Estimates for ideal, clean interfaces

P-3m1 Zr5Te6(10-10)/Fm-3m Co2MnGe(111) by ML-r2SCAN+rVV10 => separation work 2.7 J/m²
Os(0001) on CaWO4(001) (scheelite structure) by ML-r2SCAN+rVV10 (remark: this method failed a lab check: a work of adhesion's change between two substrates) => ideal work of separation (W_sep) 0.9 J/m²
Fd-3m Bi2Ir2O7(100)/Immm K2PtS2(001) by ML-r2SCAN+rVV10 (remark: this method failed a lab check: work of separation) => separation work 0.9 J/m²
Fm-3m LuS(100)/Pnma NiSi(111) by ML-r2SCAN+rVV10 => separation work 2.4 J/m²
P6_322 Ni3N(10-11)/P-3m1 Tm2O2S(0001) by ML-r2SCAN+rVV10 (remark: this method failed a lab check: work of separation) => separation work 2 J/m²
Fm-3m Al(111)/Pm-3m RuAl(110) by ML-r2SCAN+rVV10 => separation work 4.3 J/m²
Pmmn TaNi3(100)/Pnma Cr3C(001) by ML-r2SCAN+rVV10 => separation work 5.1 J/m²
Cmcm SrSn(001)/Fm-3m Cu(110) by ML-r2SCAN+rVV10 => separation work 1.8 J/m²
R-3m KErS2(10-14) on R3m KBrO3(11-20) by ML-r2SCAN+rVV10 => separation work 0.5 J/m²
R-3m Ti5Al2C3(0001)/Pm-3m HoRh(111) by ML-r2SCAN+rVV10 => separation work 3.8 J/m²
P6/mmm YCu5(10-10)/P4_12_12 SiO2(001) by ML-r2SCAN+rVV10 (remark: this method failed a lab check: work of separation) => separation work 2.7 J/m²
Im-3m Cs(100)/Fm-3m PbS(100) by ML-r2SCAN+rVV10 (remark: this method failed a lab check: work of separation) => separation work 0.4 J/m²